Estimated by a model fitted to DFT

3C-SiC (F-43m), migration of the Zr_Si–Va_Si pair, neutral by ML-r2SCAN meta-GGA -> migration barrier 4.71 eV